Machine-learning estimates, not calculations

At the ML-estimated r²SCAN+rVV10 level, W(110) on top of InTaO4(−111) (remark: this method failed a lab check: a work of adhesion's change between two substrates) shows an ideal work of separation of 2.08 J/m2.
At the ML-estimated r²SCAN+rVV10 level, Pnma Ru2Si(010) on Pbcn Mo2C(010) shows an ideal work of separation of 4.54 J/m2.
At the ML-estimated r²SCAN+rVV10 level, P6422 TaSi2(0001) on I4/mmm Sr4P2O(101) (remark: this method failed a lab check: work of separation) shows an ideal work of separation of 1.46 J/m2.
According to ML-estimated r²SCAN+rVV10, the hexagonal Ti(10-11)/tetragonal Hf5Te4(100) interface has an ideal work of separation of 1.89 J/m2.
According to ML-estimated r²SCAN+rVV10, the cubic Fe(100)/orthorhombic Cu3Sn(001) interface has an ideal work of separation of 2.84 J/m2.
At the ML-estimated r²SCAN+rVV10 level, I4/mcm CuAl2(110) on P63/mmc Zr(10-11) shows an ideal work of separation of 3.41 J/m2.
According to ML-estimated r²SCAN+rVV10, the cubic Si(100)/cubic Cu3TaSe4(110) interface has an ideal work of separation of 1 J/m2.
At the ML-estimated r²SCAN+rVV10 level, the orthorhombic BaBr2(100)/tetragonal SnO2(100) interface shows an ideal work of separation of 0.74 J/m2.
According to ML-estimated r²SCAN+rVV10, the orthorhombic NiSi(001)/cubic HoTl(100) interface has an ideal work of separation of 3.38 J/m2.
According to ML-estimated r²SCAN+rVV10, Pm-3m ZrRh3(111) on Pa-3 PdSb2(111) has an ideal work of separation of 2.96 J/m2.
At the ML-estimated r²SCAN+rVV10 level, the tetragonal ZrH2(101)/tetragonal Ba2Nb5O9(001) interface shows an ideal work of separation of 1.72 J/m2.
At the ML-estimated r²SCAN+rVV10 level, the cubic LaRu2(100)/cubic YIr2(100) interface shows an ideal work of separation of 4.36 J/m2.
At the ML-estimated r²SCAN+rVV10 level, the tetragonal NbRu(101)/cubic Fe(100) interface shows an ideal work of separation of 4.6 J/m2.
According to ML-estimated r²SCAN+rVV10, the cubic SrTiO3(110)/tetragonal HgCdTe2(112) [zincblende (110)] interface has an ideal work of separation of 0.35 J/m2.
According to ML-estimated r²SCAN+rVV10, Ga(010) on top of LiGaO2(010) (remark: this method failed a lab check: a work of adhesion's change between two substrates) has an ideal work of separation of 1.25 J/m2.
According to ML-estimated r²SCAN+rVV10, the cubic NdSe(100)/trigonal PtS2(0001) interface (remark: this method failed a lab check: work of separation) has an ideal work of separation of 1.31 J/m2.